Datasheet — In0.9353Al0.0597S0.995B0.01
ML-estimated band gap ........ 1.83 eV
IPb2Br5 has an ML-estimated formation enthalpy that is -0.73 eV per atom.
The ML-estimated thermal conductivity k shown by Zn(GeTe₂)₂ is 1.35 W m⁻¹ K⁻¹.
Example 2.3. Na₆Cr₀.₀₅PS₅Cl₀.₉₅ has an ML-estimated bandgap of 2.88 eV.
For the model, Zn₂Te₂Ga₂Se₃ gets an ML-estimated band gap energy of 2.33 electronvolts.
The room-temperature ML-estimated volume per atom for KCd₄Si₀.₀₂P₂.₉₈ (space group R3̄m, no. 166) is approximately 24 Å³.
At ambient conditions the ML-estimated bandgap of magnesium lithium aluminum oxide (MgLi₄Al₂O₆) is 6.9 eV.
% Bi₃PO₇: ML-estimated thermal expansion coefficient = 7.7 ×10⁻⁶ K⁻¹
- La₅P₂O₉Br₃: ML-estimated band gap ~ 4.77 eV
For lanthanum palladium telluride (La₃Pd₄Te₄): ML-estimated Debye temperature ≈ 203 K
"Ni₀.₉₉O₀.₀₁Sb","ML-estimated hardness","803 HV"
At room temperature the ML-estimated volume per atom of intermetallic LuGaCu₂ is approximately 15.85 Å^3.